Source of all values: a machine-learned model estimating the named method's output, not calculations or measurements. Some random noise has been added.

Estimated relaxed separation energy per unit area for the Ni(001)/rock salt-type LiF(110) interface after the addition of N at 10.5 atoms per nm² (remark: not checked against measurements) (estimated r2SCAN): about 0.5 J/m².
Estimated HSE06 puts the neutral-pair binding energy for substitutional Co and Fe on a host lattice site side by side in silicon at 0.65 eV.
Our estimated r2SCAN estimate of the relaxed film-substrate work of separation for an interface holding 8.6 atoms of Ti per square nanometre between NiAl(110) and LiAlO2(100) (γ-LiAlO2 structure) (remark: not checked against measurements) is about 1.3 J/m2.
For the relaxed film-substrate work of separation for a film of RuAl(110) on rock salt-type VC(110) with S at an areal density of 11.0 nm^-2 at the interface (remark: not checked against measurements), the estimated r2SCAN value is 1.1 J/m2.
With estimated r2SCAN, the minimum segregation energy (interface minus semiconductor interior, at the most favourable site) for substitutional Te on the Si site at the buried interface of Os-covered SiGe(001) (remark: an idealized interface) is -1.62 eV.
The estimated HSE06 prediction for the neutral complex binding energy of a pair of adjacent defects in MgO (Fm-3m) comprising Ge at a site normally held by Mg and substitutional Co on the Mg site is 0.8 eV.
Note on a single Mo interstitial bound to a monovacancy with two S substituted in its first shell in silicon (remark: all defects neutral): interstitial-to-cluster binding energy with estimated HSE06 is 2.0 eV.
With estimated r2SCAN, the relaxed work of separation (impurity left on the energetically preferred surface) for a film of Rh(111) on Li2O(111) (antifluorite structure) with 1.2e15 F atoms per square centimetre at the interface (remark: not checked against measurements) is 0.3 J/m².
When substitutional B at the buried interface of Al-covered Ge(111) (remark: an idealized interface) is treated with estimated r2SCAN, the bulk-to-interface segregation energy is -0.4 eV.
